# ML estimates for real and hypothetical materials (not calculations)

[ML-hybrid DFT (HSE06)] triclinic lutetium palladium sulfide (Lu2PdS5) (P1): estimated E_gap = 0.95 eV
[ML-hybrid DFT (HSE06)] orthorhombic platinum nickel arsenide (PtNiAs) (Pnma): estimated E_gap = 0.00 eV
[ML-GW (G₀W₀@r2SCAN)] triclinic silver zinc indium sulfide (Ag2ZnIn2S5) (P-1): estimated E_gap = 1.63 eV
[ML-hybrid DFT (HSE06)] CsAs4F13 (I-4): estimated E_gap = 6.90 eV
[ML-hybrid DFT (HSE06)] hexagonal potassium thallium yttrium selenide (KTlY2Se4) (P-6m2): estimated E_gap = 2.37 eV
[ML-HSEsol] orthorhombic ZrSbO3N (Pca21): estimated E_gap = 3.07 eV
[ML-hybrid DFT (HSE06)] triclinic Pa2NiGeSb2O6 (P-1): estimated E_gap = 0.00 eV
[an ML model of an optimally tuned hybrid with spin-orbit coupling] Li2MgTiO4 (P2/m): estimated E_gap = 4.93 eV